Q: What does ML-r2SCAN+rVV10 give for monolayer ZrSe3 on Pb(111)?
A: The Wad (unrelaxed) is 0.7 J m⁻².

Q: What does ML-r2SCAN+rVV10, averaged at 300 K give for tetragonal Ta2MoO6 in P42/mnm, No. 136?
A: The avg. mh* is 1.6 m_0.